The numbers that follow are not calculations or measurements: all are machine-learned estimates of what the specified method would give. Some random noise has been added.

Based on ML-estimated r2SCAN+rVV10, the interfacial work of separation for the NiAl(110)-on-NiSi(111) (MnP structure) interface carrying C impurities at 6.2e14 cm⁻² (remark: this method has passed no lab check, and failed one on pairs that react) is estimated at 3.1 J/m².
The table lists the ML-estimated HSE06 binding energy (neutral pair relative to its separate neutral parts, positive if bound) for silicon with interstitial Fe sitting right next to an interstitial Fe atom as about 1.15 eV.
The neutral-pair binding energy obtained with ML-estimated HSE06 for one W atom in an interstitial position directly beside Sc occupying one Si site in silicon is 2.6 eV.
Entry for a defect pair in Ge (Fd-3m) with substitutional Nb on the Ge site next to W at an interstitial site: ML-estimated HSE06 neutral-pair binding energy = 1.5 eV.
Evaluating the segregation energy (minimum dopant energy over interface sites minus its energy within the semiconductor) for one Pd atom in an interstitial position at the plane of contact between IrO2 and Si(111) (remark: an idealized interface) with ML-estimated r2SCAN gives -1.20 eV.
With ML-estimated r2SCAN, the interface segregation energy (referenced to the dopant inside the semiconductor, negative if the best interface site attracts it) for interstitial H at the Ni3Ge/Si(001) interface (remark: an idealized interface) is -0.8 eV.
[ML-estimated r2SCAN] The minimum segregation energy (interface minus semiconductor interior, at the most favourable site) for the ZrW2 (relaxed from COD 1540828)/Si(001) heterointerface hosting an interstitial H atom (remark: an idealized interface) is -1.4 eV.
The short answer is that the ML-estimated HSE06 binding energy (energy released when two neutral defects form a neutral pair) for one O atom in place of a host Si atom and one W atom in place of a host Si atom side by side in silicon is 2.32 eV.
Method: ML-estimated HSE06; property: defect binding energy (pair and separate parts all uncharged, positive means bound); structure: the O_i defect and Cl at a site normally held by N on neighbouring sites in bulk hexagonal BN; value: 7.9 eV.
With ML-estimated r2SCAN+rVV10, the separation energy per unit area (after relaxation, impurity kept on the side that minimizes the energy) for a layer of Ag(001) on a substrate of W2C(111) (ζ-Fe2N structure) with 1.4e15 atoms/cm² of F sandwiched between them (remark: this method has passed no lab check, and failed one on pairs that react) is 1.3 J/m2.
ML-estimated HSE06 | a vacant site bordered by one Sn and two N in substitutional positions in Si (Fd-3m) | total binding energy (neutral cluster relative to all its separate neutral parts, positive if bound) | about 6.0 eV
